Estimates, from a fitted model

For each compound: ML-estimated Hill shear modulus [GPa]; ML-estimated θ_D [K]; ML-estimated enthalpy of formation [eV/atom]; ML-estimated modulus of compression [GPa]
Fmm2 Nd2Sb2Ti3O12, 56 423 -2.98 110
PdTa7, 75 260 -0.10 210
La2Zr1.7Hf0.3O7, 84 494 -3.86 160
CaS0.95Se0.05O4, 28.8 433 -2.44 56
CeP6N11, 92 683 -0.74 140
Hf0.2Ta0.8C0.96, 216 582 -0.84 320
Nb2Ge0.35As0.65C, 115 481 -0.71 210
Sr5Sn2N6, 44.0 345 -0.72 80
ZrO0.0792C0.9108, 170 691 -1.21 220
I-42d CoGeAs2, 53 346 -0.17 100
SbF5, 14.5 234 -2.26 14
P6_3/mmc B2Ga, 85 602 0.07 150
P42/mnm NbPSe8Mo2, 26.3 225 -0.64 44
Tl2PtF6, 10.3 150 -1.77 27
RbAuBr4O12, 11.1 198 -0.21 20
SmSiRu2C, 82 356 -0.64 170
Sr2Ti2CrSbO10, 70 487 -2.88 130
I4/mmm Ba2MgN2, 22.1 232 -0.69 49
KSrF3, 22.8 336 -3.69 44
CrTaSe4, 26.7 210 -0.80 46
MgAs, 31.1 323 -0.59 54
Ir2N2O, 115 371 -0.03 290
Mn2.43Fe0.47Ca0.072Ba0.048Al1.98Si3O12, 97 719 -2.93 180
Ti5Ru2, 65 417 -0.41 160
P4/mmm CeMg2Ge2, 39.9 315 -0.61 64
K0.25Ba0.75, 3.74 101 0.00 7.0
Ba2Sn, 10.8 144 -0.68 22
La2AlPd9, 53 294 -0.72 140
NiGeF6, 37.5 418 -2.53 33
Ga8CoSe2, 36.7 271 -0.33 67
MnGe2, 60 390 -0.07 90
Al0.8Co6.27Rh0.05W0.88, 101 456 -0.10 210